Crystal	Space group	Theory	Electronic part of the polarisability (αel) [Å³ per formula unit]
Bi1 La1 Mg1 O6 Si1	P2_1	ML-hybrid DFT (HSE06)	15
Ag2 Ge1 S3	Cmc2_1	ML-hybrid DFT (HSE06)	21